Estimated by a model fitted to DFT

ML-predicted HSE06 hybrid DFT predicts that Ge migration by the interstitial mechanism in ZrO2 in P21/c (monoclinic, charge +2) has a migration barrier of 2.89 eV.
ML-estimated HSE06 hybrid DFT predicts that a vacancy of Hf next to interstitial O in monoclinic HfO2 in P21/c has a binding energy of the complex for EF at the CBM (positive = bound) of -0.61 eV.
surrogate r2SCAN meta-GGA predicts that vacancy-assisted diffusion of substitutional lutetium on silicon sites in SiC in P6₃mc, hexagonal (4H, q = -1) has a migration barrier of 4.51 eV.
surrogate HSE06 hybrid DFT gives the Nᵢ–Sr_Ga complex in GaN a binding energy of the complex for EF at the CBM (positive = bound) of -0.24 eV.
surrogate r2SCAN meta-GGA gives diffusion of interstitial chromium in Al₂O₃ in C2/m, monoclinic (θ-phase, q = +1) a migration barrier of 0.39 eV.